ML-r2SCAN + spin-orbit coupling predicts that SrAl2Si2O8 (Cmcm) has a r2SCAN gap with the coupling of 5.47 eV.
ML-r2SCAN + spin-orbit coupling predicts that Cs2Pu2ScSbS8 (Pnma) has a r2SCAN gap with the coupling of 0.63 eV.
ML-r2SCAN + spin-orbit coupling gives RbKS (P4/nmm) a r2SCAN gap with the coupling of 2.82 eV.
ML-r2SCAN + spin-orbit coupling gives GaOF (P21/c) a r2SCAN gap with the coupling of 3.70 eV.
ML-r2SCAN + spin-orbit coupling predicts that Cs4H2Se (I-42d) has a r2SCAN gap with the coupling of 2.89 eV.
ML-r2SCAN + spin-orbit coupling predicts that Rb2CuCd2S4 (C2/m) has a r2SCAN gap with the coupling of 0.59 eV.
ML-r2SCAN + spin-orbit coupling predicts that C15H18O3S (P21) has a r2SCAN gap with the coupling of 3.86 eV.
ML-r2SCAN + spin-orbit coupling predicts that In4PH4I5 (P-4) has a r2SCAN gap with the coupling of 1.81 eV.
ML-r2SCAN + spin-orbit coupling predicts that AcGaO3 (R-3c) has a r2SCAN gap with the coupling of 4.12 eV.
ML-r2SCAN + spin-orbit coupling gives C21H23IrO5I (P42/nnm) a r2SCAN gap with the coupling of 0.99 eV.
ML-r2SCAN + spin-orbit coupling predicts that CsAgSnF6 (P312) has a r2SCAN gap with the coupling of 3.04 eV.
ML-r2SCAN + spin-orbit coupling gives CaGa2Si2O8 (P-1) a r2SCAN gap with the coupling of 4.69 eV.
ML-r2SCAN + spin-orbit coupling gives Cs3Ga3SnTe4Se3 (I-4) a r2SCAN gap with the coupling of 1.63 eV.
ML-r2SCAN + spin-orbit coupling predicts that MgZnTe2 (Pnma) has a r2SCAN gap with the coupling of 2.02 eV.
ML-r2SCAN + spin-orbit coupling predicts that BaCa2TiO5 (P63mc) has a r2SCAN gap with the coupling of 3.41 eV.
ML-r2SCAN + spin-orbit coupling predicts that CsCdHgSb3 (P1) has a r2SCAN gap with the coupling of 0.55 eV.